1. triclinic KBaYB3AsO10 (space group P-1): ML-GW (G0W0 from r²SCAN) estimated band gap 7.27 eV
2. Ta49Fe11Si12 (space group P422), neutral Ta vacancy, Ta-rich: ML-r2SCAN formation energy 0.69 eV
3. hexagonal LaMn2GeN (space group P6_3/mmc), neutral missing nitrogen atom, nitrogen chemical potential at its upper limit: ML-r2SCAN formation energy 2.99 eV
4. ringwoodite (Mg2SiO4), fluorine at the oxygen position, in the growth limit that most favours this defect: ML-r²SCAN with HSE06 band edges (remark: further charges may be stable) formation energy with Fermi level in mid gap 1.46 eV
5. tetragonal Li2EuGeS4(001) (space group I-42m), from the bulk band edges: ML-HSE06 ionization potential 4.66 eV
6. LaPdAl (space group P21/c): ML-r2SCAN plasma frequency 2.20 eV
7. orthorhombic DyTi4Al5V4 (space group Pmmm): ML-r2SCAN resistivity at 300 K 119 μΩ cm
8. orthorhombic BaUPO2 (space group P2_12_12): ML-r2SCAN formation energy -2.74 eV per atom
9. rhombohedral Ag3BO3 (space group R-3c), nitrogen at the oxygen position: ML-r²SCAN with HSE06 band edges (remark: further charges may be stable) transition level above valence band (0/-1) 1.60 eV
10. PbGe0.75Ti0.25O3/Sr0.5Pb0.5Hf0.5Ti0.5O3, strained to NaTa0.75Sb0.25O3 (001): an ML model of a dielectric-dependent hybrid + spin-orbit coupling (remark: this method failed a lab check) electron barrier from the first layer into the second 0.72 eV
11. W(110)/NaCl(001) interface: ML-r²SCAN+rVV10 (remark: this method failed a lab check) work of separation 0.42 J/m²
12. In0.5Ga0.5P/Hg0.3125Zn0.6875S0.9375Se0.0625 on GaAs(001): ML-HSE06 + spin-orbit coupling (remark: this method failed a lab check) hole barrier from the first layer into the second 0.54 eV